Estimates, from a fitted model

> what's the room-temperature ML-estimated E_g of NaNd2NiS6?
1.4 eV
It is known that Cs2BaGe3S8 has an ML-estimated fundamental band gap of 3.57 electronvolts.